Calculated results with some random noise added

| formula | system | theory | remark | result |
|---|---|---|---|---|
| diamond (C) | first-neighbour pair formed by substitutional Ge on the C site and substitutional Mg on the C site | approximate HSE06 | - | binding energy (positive if they attract) (Fermi level at the conduction band's bottom) -1.48 eV |
| bulk hexagonal BN | N-on-B substitution directly beside Al occupying one B site | approximate HSE06 | - | stabilization energy of the pair in Al_B(0) + N_B(0) → Al_B–N_B(0) 0.49 eV |
| monoclinic HfO2 | nearest-neighbor pair of calcium on the hafnium site and substitutional carbon on the oxygen sublattice | approximate HSE06 | the host may rearrange around Ca_Hf(0) | neutral complex dissociation energy 5.62 eV |
| zinc-blende BAs | Mo_int [+1], unpaired electrons: 1 | approximate r2SCAN | If the spin changes on the way, to 3 unpaired electrons, the barrier in r2SCAN could be as low as 3.10 eV; If the spin changes on the way, to 3 unpaired electrons, the barrier in HSE06 could be as low as 3.05 eV | migration barrier (in all three dimensions) 2.81 eV |